Surrogate-model predictions

{"formula": "theta-Al2O3", "case": "Sb_Al-N_i pair", "xc": "ML-predicted HSE06", "binding energy, neutral complex from neutral partners [eV]": 1.91}
{"formula": "monoclinic HfO2", "case": "Be_Hf substitution beside an Ag_Hf substitution", "xc": "estimated HSE06", "defect-pair binding energy for Ag_Hf(-2) + Be_Hf(-2) → Ag_Hf–Be_Hf(-4) [eV]": 0.05}
{"formula": "silicon", "case": "Si vacancy paired with a Ni atom at an interstitial site", "xc": "ML-estimated HSE06", "reaction energy gain for v_Si(0) + Ni_i(0) → v_Si–Ni_i(0) [eV]": 1.33}
{"formula": "zinc-blende SiGe", "sg": "F-43m", "case": "Ga at a Ge site next to P in place of one Si atom, an ordered alloy", "xc": "ML-estimated HSE06", "binding energy (positive if they attract) (Ga_Ge(-1) + P_Si(+1) → Ga_Ge–P_Si(0)) [eV]": 0.63}
{"formula": "wurtzite GaN", "case": "Ti_Ga substitutional defect paired with Li at an interstitial site at nearest-neighbour distance", "xc": "ML-HSE06", "energy released by the reaction Ti_Ga(0) + Li_i(+1) → Ti_Ga–Li_i(+1) [eV]": 0.16}
{"formula": "bixbyite In2O3", "sg": "Ia-3", "case": "interstitial Cl immediately neighbouring the H interstitial", "xc": "estimated HSE06", "energy lowering upon pairing, Cl_i(+1) + H_i(+1) → Cl_i–H_i(+2) [eV]": -0.1}
{"formula": "MgO", "sg": "Fm-3m", "case": "1NN complex of a single Nb atom replacing Mg with F occupying one O site", "xc": "ML-estimated HSE06", "binding energy (positive if they attract) (Fermi level at the valence band's top) [eV]": -1.53}
{"formula": "α-quartz SiO2", "case": "S substituting for O paired with Y at a Si site", "xc": "ML-predicted HSE06", "binding energy (positive if they attract) (S_O(0) + Y_Si(0) → S_O–Y_Si(0)) [eV]": 2.06}
{"formula": "beta-Ga2O3", "case": "first-neighbour pair formed by the Cr_i defect and Si substituting for Ga", "xc": "ML-HSE06", "binding energy for Si_Ga(+1) + Cr_i(+1) → Si_Ga–Cr_i(+2) [eV]": -0.44}
{"formula": "zinc-blende SiC", "case": "C_Si-Mn_i pair", "xc": "ML-HSE06", "complex binding energy with E_F at the conduction band's bottom [eV]": 1.62}
{"formula": "β-Si3N4", "case": "complex of substitutional tantalum on the silicon sublattice and tantalum in place of one silicon atom", "xc": "ML-estimated HSE06", "pair binding energy at total charge +2 [eV]": -0.39}
{"formula": "quartz-type GeO2", "case": "B substituting for Ge paired with a S_O substitution", "xc": "ML-HSE06", "binding energy (positive if they attract) (B_Ge(+1) + S_O(+2) → B_Ge–S_O(+3)) [eV]": 3.16}
{"formula": "wurtzite AlN", "sg": "P63mc", "case": "Mg_Al-N_i pair", "xc": "surrogate HSE06", "fixed-charge binding energy for Mg_Al(0) + N_i(+1) → Mg_Al–N_i(+1) [eV]": 1.46}
{"formula": "zinc-blende BAs", "case": "substitutional P on the B site with the V_B defect as its nearest neighbour", "xc": "ML-predicted HSE06", "binding energy (positive if they attract) (between neutral defects) [eV]": 2.62}
{"formula": "α-SnO", "sg": "P4/nmm", "case": "Mo substituting for Sn beside an Al_Sn substitution", "xc": "surrogate HSE06", "binding energy (attraction positive) for Al_Sn(-1) + Mo_Sn(+2) → Al_Sn–Mo_Sn(+1) [eV]": 0.53}
{"formula": "zinc-blende GaAs", "case": "C at a Ga site paired with substitutional Zn on the Ga sublattice", "xc": "ML-estimated HSE06", "binding energy at E_F = the conduction band's bottom [eV]": 0.28}